Estimates for ideal, clean interfaces

According to ML-r²SCAN+rVV10, trigonal Ag2F (10-10) on top of orthorhombic BaSiO3 (001) (remark: this method failed a lab check: work of separation) has an ideal work of separation of 1.07 J m⁻².
At the ML-r²SCAN+rVV10 level, Ni (001) bonded to Zr-terminated CaZrO3 (010) (orthorhombic perovskite type) (remark: this method failed a lab check: a work of adhesion's change between two substrates) shows an ideal work of separation of 1.85 J m⁻².
At the ML-r²SCAN+rVV10 level, cubic NbC (100) on top of tetragonal Ba2PbO4 (110) (remark: this method failed a lab check: work of separation) shows an ideal work of separation of 2.3 J m⁻².
At the ML-r²SCAN+rVV10 level, hexagonal Ru (10-10) on top of orthorhombic PdSi (011) shows an ideal work of separation of 3.87 J m⁻².
At the ML-r²SCAN+rVV10 level, cubic LuMg (110) on top of tetragonal W2B (211) shows an ideal work of separation of 3.71 J m⁻².
At the ML-r²SCAN+rVV10 level, cubic VH2 (110) on top of D022 NbGa3 (101) shows an ideal work of separation of 2.5 J m⁻².
At the ML-r²SCAN+rVV10 level, Pbam Ca2SnO4(101) on P213 RuGe(110) shows an ideal work of separation of 1.03 J m⁻².
At the ML-r²SCAN+rVV10 level, hexagonal Ta2AlC (0001) on top of cubic Ir (111) shows an ideal work of separation of 6.62 J m⁻².